Neither calculated nor measured, every value below is a machine-learned model's estimate of what the named method would find. Some random noise has been added.

The ML-HSE06 neutral complex binding energy for the W interstitial adjacent to Zn on the Ge sublattice in Ge (Fd-3m) is about 1.4 eV.
According to ML-r2SCAN+rVV10, the relaxed adhesion energy (work per area to split the interface, minimized over which surface keeps the impurity) for Pd(111) on α-cristobalite-type SiO2(101) with 3.7e14 atoms/cm² of P trapped beneath the film (remark: this method failed a lab check: a work of adhesion's change between two substrates) equals 0.4 J/m2.
The table lists the ML-HSE06 pair binding energy (energy of the isolated neutral defects minus that of the neutral pair) for the nearest-neighbour pair of one N atom in an interstitial position and interstitial B in rock-salt MgO as about 6.0 eV.
In the ML-r2SCAN+rVV10 description of Cu(001) bonded to Mo2N(001) (anti-anatase structure) with 3.3 atoms/nm² of Cr in between (remark: this method has passed no lab check, and failed one on pairs that react), the relaxed film-substrate work of separation is about 3.1 J/m².
Question: For TiAl-ended antiperovskite-type Ti3AlC(111) coated with Nb(110), with an amount of F equivalent to 0.96 ML at the boundary (remark: not checked against measurements), what is the relaxed film-substrate work of separation in ML-r2SCAN? Answer: 0.6 J/m².
Our ML-r2SCAN estimate of the relaxed work of separation for Pt(001) in contact with rock salt-type KCl(110) across an interface containing 5.8e14 C atoms per square centimetre (remark: not checked against measurements) is 0.07 J/m2.
If you need the complex binding energy (sum of the two neutral formation energies minus that of the neutral pair) for the nearest-neighbour configuration of the Li interstitial and one Mo atom in an interstitial position in bulk 2H-WS2, ML-HSE06 gives about 0.4 eV.
ML-r2SCAN best-site segregation energy for Se occupying one Ge site at the Ge(110) face beneath a layer of Mo3Si (remark: an idealized interface): -2.4 eV.
The ML-HSE06 data give the complex binding energy (sum of the two neutral formation energies minus that of the neutral pair) for a single N interstitial adjacent to the Na-on-Ge substitution in germanium as 1.9 eV.
The predicted relaxed separation energy per unit area for CuAu(101)/rock salt-type TaN(110) with 2.4 atoms/nm² of Al between film and substrate (remark: not checked against measurements), using ML-r2SCAN, is about 2.3 J/m².
Here the pair binding energy (energy of the isolated neutral defects minus that of the neutral pair) for the nearest-neighbour configuration of a substitutional Cr atom and W on the Si sublattice in Si is given by ML-HSE06 as 1.6 eV.
For a single C interstitial at the interface that Si(111) forms with Pd (fcc) (remark: an idealized interface), the ML-r2SCAN segregation energy per atom (most stable interface position minus a position inside the semiconductor) is about -1.8 eV.
